Values estimated by a neural network for known or invented materials (not calculations):

compound, symmetry, system, theory, result
H₃₇C₃₀N₉, P1, T/K = 300, ML-DFT-r2SCAN, isotopically pure lattice thermal conductivity 1.4 W/(m K)
Ba₄Mg₃In, I4/mmm, -, ML-DFT-r2SCAN, free-carrier plasma frequency 3.0 eV